Surrogate-model predictions for known or invented materials:

Compound & Functional & Remark & n-SBH [eV] \\
\hline
Si (110)/HfSn interface & ML-r2SCAN with HSE06 band edges & this method failed a lab check & 0.3 \\
β-Ga$_{2}$O$_{3}$ ($\bar{2}$01)/ZrPt$_{3}$ interface & ML-r2SCAN with HSE06 band edges & this method failed a lab check & 0.3 \\
Pd3B on Ge(001) & ML-r2SCAN with HSE06 band edges & this method failed a lab check & 0.6 \\
GdB6 on Si(001) & ML-r2SCAN with HSE06 band edges & this method failed a lab check; 4f levels left out & 0.4 \\
Si (111)/V$_{3}$Ir interface & ML-r2SCAN with HSE06 band edges & this method failed a lab check & 0.5 \\
Ge (001)/CrB interface & ML-r2SCAN with HSE06 band edges & this method failed a lab check & 0.6 \\
ErGa3 on ZnSe(001) & ML-r2SCAN with HSE06 band edges & this method failed a lab check; 4f levels left out & 0.6 \\
InP (001)/Sc$_{3}$CoC$_{4}$ interface & ML-r2SCAN with HSE06 band edges & this method failed a lab check & 0.1 \\
Cd$_{2}$SeTe (001)/Y$_{5}$Ge$_{3}$ interface & ML-r2SCAN with HSE06 band edges & this method failed a lab check & -0.3 \\
β-Ga$_{2}$O$_{3}$ (001)/V$_{3}$B$_{2}$ interface & ML-r2SCAN with HSE06 band edges & this method failed a lab check & 0.1 \\
Ga$_{2}$AsP (110)/BeCu interface & ML-r2SCAN with HSE06 band edges & this method failed a lab check & 1.0 \\
GaAs (001)/Ti$_{3}$Ga interface & ML-r2SCAN with HSE06 band edges & this method failed a lab check & 0.5 \\
InP (001)/ScPd$_{2}$Ga interface & ML-r2SCAN with HSE06 band edges & this method failed a lab check & 0.2 \\
ZrC on ZnTe(110) & ML-r2SCAN with HSE06 band edges & this method failed a lab check & 0.9 \\
InAlP$_{2}$ (001)/Zr$_{2}$Rh interface & ML-r2SCAN with HSE06 band edges & this method failed a lab check & 0.9 \\
IrO2 on Si(110) & ML-r2SCAN with HSE06 band edges & this method failed a lab check & 0.5 \\
Si (110)/Ta$_{3}$Au interface, with segregated S & ML-r2SCAN with HSE06 band edges & this method failed a lab check & 0.4 \\
YCu2 on Ga2AsP(001) & ML-r2SCAN with HSE06 band edges & this method failed a lab check & 0.7 \\
AlN (0001)/Zr$_{2}$Cu interface & ML-r2SCAN with HSE06 band edges & this method failed a lab check & 2.9 \\
ZnO (10$\bar{1}$0)/Sc interface & ML-r2SCAN with HSE06 band edges & this method failed a lab check & -0.1 \\
H-terminated diamond (111)/YTe interface & ML-r2SCAN with HSE06 band edges & this method failed a lab check & 4.4 \\
LaOs2 on Si(001) & ML-r2SCAN with HSE06 band edges & this method failed a lab check & 0.3 \\
Si (111)/VH$_{2}$ interface, with segregated Pd & ML-r2SCAN with HSE06 band edges & this method failed a lab check & 0.4 \\
Si (001)/Nb$_{5}$Te$_{4}$ interface, with segregated H & ML-r2SCAN with HSE06 band edges & this method failed a lab check & 0.4 \\